Surrogate-model predictions

| Formula | Method | Remark | Work of separation [J m-2] |
|---|---|---|---|
| ScAl3 (111) on top of ThN (111) | ML-predicted r²SCAN+rVV10 | - | 2.6 |
| FeRh (110) on top of Po (100) | ML-predicted r²SCAN+rVV10 | - | 1.8 |
| Ti(0001) on B-ended ScB2(11−21) (aluminium diboride structure) | ML-predicted r²SCAN+rVV10 | this method has passed no lab check, and failed one on pairs that react | 5.3 |
| Sr2SnS4 (010) on top of NaAlF4 (010) | ML-predicted r²SCAN+rVV10 | - | 0.4 |
| Pm-3m SrTl(111) on P-6m2 MoP(10-11) | ML-predicted r²SCAN+rVV10 | - | 2 |
| LiF (100) on top of SnF4 (001) | ML-predicted r²SCAN+rVV10 | - | 0.1 |
| ThGe (100) on top of Ta2C (0001) | ML-predicted r²SCAN+rVV10 | - | 3.2 |
| Cr3C2 (001) on top of LiF (100) | ML-predicted r²SCAN+rVV10 | this method failed a lab check: work of separation | 0.9 |
| MgTiO3 (0001) (ilmenite type) covered by Hf (0001) | ML-predicted r²SCAN+rVV10 | this method failed a lab check: a work of adhesion's change between two substrates | 2.2 |
| SrF2 (110) (fluorite type) covered by Ta (110) | ML-predicted r²SCAN+rVV10 | this method failed a lab check: a work of adhesion's change between two substrates | 0.7 |
| LaB6 (111) on top of Li2O (111) | ML-predicted r²SCAN+rVV10 | this method failed a lab check: work of separation | 0.5 |
| NiSb2 (101) on top of K (110) | ML-predicted r²SCAN+rVV10 | - | 1.1 |
| Lu (0001) on top of PdGe (011) | ML-predicted r²SCAN+rVV10 | - | 3.7 |
| Fm-3m NbN(100) on P-3m1 SrMg2N2(0001) | ML-predicted r²SCAN+rVV10 | this method failed a lab check: work of separation | 1.4 |
| FePt (100) on top of K2S (110) | ML-predicted r²SCAN+rVV10 | this method failed a lab check: work of separation | 1.3 |
| NaYS2 (10-11) on top of InSe (0001) (P6_3/mmc) | ML-predicted r²SCAN+rVV10 | - | 0.2 |
| LaSn3 (111) on top of Nb3Se4 (11-20) | ML-predicted r²SCAN+rVV10 | - | 0.9 |
| Y6WO12 (11-20) on top of cubic ZnS (110) | ML-predicted r²SCAN+rVV10 | - | 0.6 |
| Pnma SrCaGe(001) on R-3m NaInSe2(01-12) | ML-predicted r²SCAN+rVV10 | - | 1 |
| TiAl3 (001) on top of cubic LaAlO3 (100) | ML-predicted r²SCAN+rVV10 | this method failed a lab check: work of separation | 2.2 |
| SnO (001) on top of Ag2BaS2 (0001) | ML-predicted r²SCAN+rVV10 | - | 0.7 |
| P6/mmm YSi2(10-10) on P4/nmm NaMgAs(001) | ML-predicted r²SCAN+rVV10 | this method failed a lab check: work of separation | 0.5 |
| TlCl (100) on top of Sb2S3 (100) | ML-predicted r²SCAN+rVV10 | - | 0.2 |
| TiAl3 (101) on top of LaZn5 (10-10) | ML-predicted r²SCAN+rVV10 | - | 2.8 |